{"compound": "amorphous Ni62Mg38 oxide", "method": "ML-r2SCAN with HSE06's shift", "remark": "a learned potential made the glass; this method failed a lab check", "predicted Tauc gap [eV]": 3.95}
{"compound": "amorphous Ge₁₉Ga₁₂Te₅₂Se₁₇", "method": "ML-r2SCAN+D3", "remark": "a learned potential made the glass", "predicted gap without tail states [eV]": 1.06}
{"compound": "Tc₃Y/a-SiO₂", "method": "ML-r²SCAN", "remark": "a learned potential made the glass", "unrelaxed work of separation [J/m²]": 2.28}
{"compound": "lanthanum tungsten nitride", "space_group": "#160", "system": "(0001) slab", "method": "ML-r²SCAN", "ionization potential [eV]": 4.50}
{"compound": "SnI₄O₁₂ in bilayer form", "method": "ML-r2SCAN+rVV10", "remark": "this method failed a lab check", "work of separation [J/m²]": 0.732}
{"compound": "Ca₅Ac₁₅Mg₂₀In₄", "space_group": "#160", "system": "(0001) slab", "method": "ML-r²SCAN", "adsorption energy of O by r2SCAN [eV]": -2.84}
{"compound": "Ag2In2Se3S", "space_group": "C2", "system": "La on In's site, in the growth that favours it most", "method": "ML-r2SCAN+rVV10 with HSE06 band edges", "remark": "further charges may be stable", "formation energy with Fermi level in mid gap [eV]": 1.47}
{"compound": "Zr3Zn3N", "space_group": "Fd-3m", "system": "Zn migration by the interstitial mechanism, path: the easiest", "method": "ML-r2SCAN on a learned potential's paths", "migration barrier [eV]": 0.41}
{"compound": "film of Hf₂Ga on β-Ga₂O₃ (001)", "method": "ML-r²SCAN", "interface energy [J/m²]": -2.37}
{"compound": "Ca₂TaPt₃As₄", "space_group": "#1", "method": "ML-r²SCAN", "plasma frequency [eV]": 2.33}
{"compound": "Hf₇Ta₂₆Zn₂C₃₁", "space_group": "#225", "method": "ML-r²SCAN", "predicted band gap [eV]": 0.00}
{"compound": "Sr₂FeCoSb₃O₁₂", "space_group": "#225", "system": "temperature: 300 K", "method": "ML-r2SCAN+U", "isotopically pure lattice thermal conductivity [W/(m K)]": 4.9}